# ML estimates for known or invented materials (not calculations)

Task: estimate the ML-r2SCAN with HSE06 band edges result for Cd on Se's site in CdMg3Se4 [P-43m] (remark: further charges may be stable).
Answer: transition level ε(0/−) measured from the VBM 3.10 eV

Task: estimate the ML-DD-RSH-CAM result for Ge on As's site in ZnAs2 [P43212] (remark: further charges may be stable).
Answer: transition level ε(0/−) measured from the VBM 0.53 eV